At the ML-r²SCAN level, LaAg4Zn2 [I4/mmm] shows a lowest plasma frequency ω<sub>p</sub> of 4.76 eV. At the ML-r²SCAN+rVV10 and r²SCAN level, C<sub>24</sub>H<sub>20</sub>BCa [I-42m, No. 121] shows a total IR intensity of 2656 km/mol. According to ML-r²SCAN+rVV10, the hexagonal WB<sub>2</sub>(0001)/cubic YNi<sub>2</sub>(111) interface has a ΔΦ (WB<sub>2</sub> relative to YNi<sub>2</sub>) of 2.01 eV. According to ML-r²SCAN+rVV10 with HSE06 band edges, a TaN(10-10) (P-62m) contact to trigonal SnS<sub>2</sub>(0001) (remark: this method failed a lab check) has a p-type Schottky barrier height of 1.70 eV.